{"compound": "titanium disilicide (111) (Fddd) on a zirconia(001) (P42/nmc) substrate", "method": "ML-r2SCAN+rVV10", "interface dipole [eV]": 0.33}